Estimated by a model fitted to DFT

Task: estimate the surrogate r2SCAN+rVV10 result for the interface between Ta (110) and WC-terminated W2C (110) (ζ-Fe2N type) (remark: this method has passed no lab check, and failed one on pairs that react).
Answer: interface separation energy 5.16 J/m2

Q: What does surrogate r2SCAN+rVV10 give for cubic ThNiSn (110) on a hexagonal BeO (0001)A substrate?
A: The work of separation per unit area is 1.88 J/m2.

Task: estimate the surrogate r2SCAN+rVV10 result for hexagonal Pt2Si3 (10-10) on a rhombohedral NaErS2 (10-14) substrate (remark: this method failed a lab check: work of separation).
Answer: work of separation per unit area 0.94 J/m2

Task: estimate the surrogate r2SCAN+rVV10 result for rhombohedral InF3 (01-12) on a tetragonal AlGaAs2 (100) [zincblende (110)] substrate.
Answer: work of separation per unit area 1.36 J/m2